Estimated by a model fitted to DFT

monoclinic Ga2O3, Fe on Ga's site next to Nb on Ga's site
functional: ML-estimated HSE06
Fermi-level-dependent binding energy at mid-gap: 0.1 eV

monoclinic HfO2 in P21/c, Cu interstitial next to interstitial F
functional: ML-predicted HSE06
remark: shallow levels aren't counted
(0/-2) level measured from the valence band maximum: 5.06 eV

wurtzite GaN, interstitial Cl next to interstitial Ga
functional: surrogate HSE06
remark: shallow levels aren't counted
+1/0 level below the conduction band minimum: 0.7 eV

ZnO in P63mc, Y_int(+3), wurtzite
functional: surrogate r2SCAN
diffusion barrier: 1.03 eV

rutile SnO2, Nb on Sn's site next to S on O's site
functional: ML-predicted HSE06
binding energy at E_F = the conduction band's bottom: -0.02 eV

alpha-Al2O3 in R-3c, Ba on Al's site next to Ta on Al's site
functional: surrogate HSE06
complex binding energy for total charge +2: 0.63 eV

Si in Fd-3m, Ti_i(+2), diamond-cubic
functional: ML-predicted r2SCAN
kinetic barrier to long-range diffusion: 1.48 eV

zinc-blende SiGe in F-43m, one O atom in an interstitial position next to a single Zn atom replacing Ge, an ordered alloy
functional: estimated HSE06
remark: shallow levels aren't counted
0/-2 thermodynamic level below the CBM: 1.01 eV

ZrO2 in P42/nmc, S interstitial carrying total charge +2, tetragonal
functional: ML-estimated r2SCAN
kinetic barrier to long-range diffusion: 1.34 eV

hexagonal La2O3, zirconium atom occupying a lanthanum site paired with an extra, interstitial beryllium atom
functional: estimated HSE06
remark: shallow levels aren't counted
ε(+1/0) − E_V: 4.8 eV

low quartz (SiO2), Fe_Si substitution next to a Ga atom occupying a Si site
functional: ML-predicted HSE06
remark: shallow levels aren't counted
+1/0 level, VBM-referenced: 0.52 eV

3C-SiC in F-43m, Te-on-C substitution next to the C_Si substitutional defect
functional: ML-predicted HSE06
remark: shallow levels aren't counted
energy of the +1/0 transition above the valence band top: 2.15 eV

HfSiO4 in I41/amd, +1 state of interstitial As, zircon-type
functional: surrogate r2SCAN
migration barrier: 0.61 eV

wurtzite AlN, Te in place of one N atom beside S substituting for N
functional: estimated HSE06
pair binding energy for a Fermi level at mid-gap: -0.4 eV

bulk 2H-MoS2, S at a Mo site paired with interstitial Cl
functional: ML-estimated HSE06
binding energy (Fermi level at mid-gap): 1.23 eV

diamond, +3 state of the La_C-V_C pair
functional: ML-predicted r2SCAN
hopping barrier for long-range diffusion: 8.81 eV